Estimates, from a fitted model

For each compound: ML-estimated shear modulus [GPa]; ML-estimated bulk modulus [GPa]; ML-estimated Young's modulus E [GPa]; ML-estimated volume per atom [Å³ per atom]; ML-estimated melting point [K]
S2Se: 7.3, 10.8, 18.9, 25.9, 400
Ba4Ga3KN6: 35.9, 75, 92, 18.41, 1400
AlBNb2: 122, 182, 300, 14.48, 2200
ordered Hf0.6Ti0.4: 46.4, 102, 121, 20.6, 1900
Bi4Cs2MgSb: 10.3, 20.9, 27.4, 38.3, 770
In2.085Rh2.2Pd0.8: 61, 153, 166, 16.68, 1500
Cr2O8SbTa: 115, 195, 287, 10.74, 2000
Ca2Cu3O7Y: 66, 124, 168, 11.83, 1600